Estimated by a model fitted to DFT

## 3C-SiC, Na in place of one C atom next to a V_Si vacancy
ML-estimated HSE06 results
binding energy, neutral complex from neutral partners: 5.01 eV

## hafnon (HfSiO4), Ti on the Si sublattice with one Mn atom in an interstitial position as its nearest neighbour
surrogate HSE06 results
binding energy of the complex formed via Ti_Si(0) + Mn_i(+1) → Ti_Si–Mn_i(+1): 0.54 eV

## CaF2 in Fm-3m, nearest-neighbor pair of substitutional Mo on the Ca sublattice and Al replacing a Ca atom
estimated HSE06 results
binding energy (positive if they attract) (Al_Ca(0) + Mo_Ca(-1) → Al_Ca–Mo_Ca(-1)): 1.19 eV

## rutile TiO2 in P42/mnm, 1NN complex of I substituting for O with the C_Ti substitutional defect
ML-predicted HSE06 results
pair binding energy (C_Ti(-1) + I_O(+1) → C_Ti–I_O(0)): 1.12 eV

## polar orthorhombic HfO2 in Pca21, Re_Hf-Si_Hf pair
ML-HSE06 results
binding energy (positive if they attract) (Re_Hf(0) + Si_Hf(0) → Re_Hf–Si_Hf(0)): 0.14 eV

## C in Fd-3m, Be on C's site next to Se on C's site
ML-HSE06 results
fixed-charge binding energy (q = -1): 3.53 eV

## HfZrO4 in Pc, Ta-on-Hf substitution in the first coordination shell of As on the Hf sublattice, an ordered alloy
ML-estimated HSE06 results
neutral complex dissociation energy: 1.85 eV

## α-Al2O3, nearest-neighbor pair of a Cl_O substitution and B in place of one Al atom
ML-predicted HSE06 results
binding energy (positive if they attract) (B_Al(+2) + Cl_O(+1) → B_Al–Cl_O(+3)): 0.55 eV

## α-GaN, Si_Ga-Ni_i complex
ML-estimated HSE06 results
binding energy evaluated at the conduction band's bottom: 0.05 eV

## α-quartz SiO2, complex of interstitial Be and interstitial H
ML-estimated HSE06 results
pair binding energy for a Fermi level at the valence band's top: -1.71 eV

## monoclinic ZrO2, nearest-neighbour configuration of a single Cu interstitial and Mg occupying one Zr site
estimated HSE06 results
complex binding energy for total charge +1: 1.66 eV

## cuprite (Cu2O), Be substituting for Cu next to an extra, interstitial N atom
surrogate HSE06 results
complex binding energy for total charge +1: 0.94 eV